Output of a DFT surrogate (not simulated directly)

Formula	Theory	Schottky barrier height for electrons [eV]
NiAl(110) on a brookite-type TiO2(110) substrate	ML-r2SCAN+rVV10 with HSE06 band edges	0.3
CuZn(110) on a LiF(001) substrate	ML-r2SCAN+rVV10 with HSE06 band edges	6.3
Ca(111) on a LiTaO3(11−20) substrate	ML-r2SCAN+rVV10 with HSE06 band edges	0.6
Ni(111) on a CaTiO3(001) substrate	ML-r2SCAN+rVV10 with HSE06 band edges	0.3
Ta(110) on a corundum-type In2O3(0001) substrate	ML-r2SCAN+rVV10 with HSE06 band edges	-0.7
Al(001) on a LaPO4(010) substrate	ML-r2SCAN+rVV10 with HSE06 band edges	2.9
Os(0001) on BaF2(111) (fluorite structure)	ML-r2SCAN+rVV10 with HSE06 band edges	3.7
Zn(0001) on YOF(0001) (rhombohedral oxyfluoride structure)	ML-r2SCAN+rVV10 with HSE06 band edges	2.9